Formula & Space group & Functional & Elastic constant (C44) [GPa] \\
\hline
LaP3O9 & C2221 & ML-DFT-r2SCAN & 25.9 \\
PrGd2MgO5 & Pca21 & ML-DFT-r2SCAN & 66.0 \\